Estimates for ideal, clean interfaces

Crystal, Method, Remark, Result
cubic palladium (100) on cubic cadmium sulfide (100), surrogate r2SCAN+rVV10, this method failed a lab check: work of separation, ideal work of separation (W_sep) 2.4 J m⁻²
tetragonal zirconium trialuminide (001) on cubic YPd3 (110), surrogate r2SCAN+rVV10, -, ideal work of separation (W_sep) 3.9 J m⁻²
Fm-3m Rh(111) on F-43m BAs(111)B, surrogate r2SCAN+rVV10, this method failed a lab check: work of separation, ideal work of separation (W_sep) 3.3 J m⁻²
P4/nmm LaCuOSe(100) on Fm-3m NaBr(110), surrogate r2SCAN+rVV10, -, ideal work of separation (W_sep) 0.5 J m⁻²
rhombohedral diyttrium carbide (0001) on cubic cesium fluoride (100), surrogate r2SCAN+rVV10, this method failed a lab check: work of separation, ideal work of separation (W_sep) 0.5 J m⁻²
hexagonal AuSn (10-10) on tetragonal tungsten monoboride (112), surrogate r2SCAN+rVV10, -, ideal work of separation (W_sep) 1.8 J m⁻²
P63/mmc Ti(0001) on Pm-3m CsBr(100), surrogate r2SCAN+rVV10, this method failed a lab check: work of separation, ideal work of separation (W_sep) 0.7 J m⁻²
Pt3Sn (111)/silica (100) (rutile structure), surrogate r2SCAN+rVV10, this method failed a lab check: a work of adhesion's change between two substrates, separation work 0.4 J m⁻²
chromium (110)/hafnium oxide (100) (polar orthorhombic hafnia structure), surrogate r2SCAN+rVV10, this method failed a lab check: a work of adhesion's change between two substrates, separation work 2.2 J m⁻²
orthorhombic V2B3 (111) on hexagonal molybdenum phosphide (10-10), surrogate r2SCAN+rVV10, -, ideal work of separation (W_sep) 2.7 J m⁻²
tetragonal tungsten disilicide (110) on cubic aluminum phosphide (110), surrogate r2SCAN+rVV10, this method failed a lab check: work of separation, ideal work of separation (W_sep) 1.8 J m⁻²
Fm-3m ErSb(100) on Pna21 BeSiN2(010), surrogate r2SCAN+rVV10, this method failed a lab check: work of separation, ideal work of separation (W_sep) 1.1 J m⁻²
tetragonal lutetium orthovanadate (110) on rhombohedral gallium oxide (10-11), surrogate r2SCAN+rVV10, -, ideal work of separation (W_sep) 1.1 J m⁻²
tetragonal indium (101) on hexagonal osmium (0001), surrogate r2SCAN+rVV10, -, ideal work of separation (W_sep) 3 J m⁻²
cubic MgPd (111) on tetragonal CoGa3 (111), surrogate r2SCAN+rVV10, -, ideal work of separation (W_sep) 3 J m⁻²
cubic TmAu (110) on rhombohedral gallium oxide (0001), surrogate r2SCAN+rVV10, this method failed a lab check: work of separation, ideal work of separation (W_sep) 2.4 J m⁻²